Estimated by a model fitted to DFT

R3̄c Al₂O₃ (0001)/R3̄m Ba₂PCl (0001) | ML-predicted r²SCAN+rVV10 | interface separation energy: 0.73 J m⁻²
P6̄m2 WC (112̄0)/Cmc2₁ Zn₂PN₃ (100) | ML-predicted r²SCAN+rVV10 (remark: this method failed a lab check: work of separation) | interface separation energy: 2.05 J m⁻²
Cmcm LaRh (001)/I4/mcm Ta₂B (101) | ML-predicted r²SCAN+rVV10 | interface separation energy: 3.45 J m⁻²
Pm3̄m Ti₃AlC (110)/P6₃/mmc NiAs (101̄0) | ML-predicted r²SCAN+rVV10 | interface separation energy: 4.16 J m⁻²
R3̄c NdAlO₃ (011̄2)/Pm3̄m SrTiO₃ (110) | ML-predicted r²SCAN+rVV10 | interface separation energy: 1.74 J m⁻²
Fd3̄m NdMg₂ (110)/Fm3̄m NdSe (100) | ML-predicted r²SCAN+rVV10 | interface separation energy: 1.24 J m⁻²
P2₁/m Nb₂Se₃ (101̄)/Immm Nb₃B₄ (001) | ML-predicted r²SCAN+rVV10 | interface separation energy: 2.19 J m⁻²
Fm-3m Au(110) on F-43m ScPtSb(100) | ML-predicted r²SCAN+rVV10 (remark: this method failed a lab check: work of separation) | interface separation energy: 2.19 J m⁻²
Ccce AuSn₄ (001)/F4̄3m AlSb (110) | ML-predicted r²SCAN+rVV10 (remark: this method failed a lab check: work of separation) | interface separation energy: 0.74 J m⁻²
P6₃/mmc Tc (0001)/Immm V₃B₄ (110) | ML-predicted r²SCAN+rVV10 | interface separation energy: 4.77 J m⁻²
P6₃/mmc La (0001)/Fm3̄m Co₂FeAl (110) | ML-predicted r²SCAN+rVV10 | interface separation energy: 3.12 J m⁻²
I4/mcm Zr₂Si (001)/F4̄3m InSb (100) | ML-predicted r²SCAN+rVV10 (remark: this method failed a lab check: work of separation) | interface separation energy: 2.64 J m⁻²
P-6m2 TaN(10-10) on Fm-3m Ir2P(110) | ML-predicted r²SCAN+rVV10 | interface separation energy: 2.11 J m⁻²
P63/mmc Ti2AlN(0001) on Fdd2 Y3Ge5(010) | ML-predicted r²SCAN+rVV10 | interface separation energy: 3.11 J m⁻²
Im3̄m Nb (110)/P3̄1m SrSb₂O₆ (112̄0) | ML-predicted r²SCAN+rVV10 (remark: this method failed a lab check: work of separation) | interface separation energy: 4.14 J m⁻²
Pm-3m TbMg(110) on I-42d AgAlTe2(101) | ML-predicted r²SCAN+rVV10 (remark: this method failed a lab check: work of separation) | interface separation energy: 1.48 J m⁻²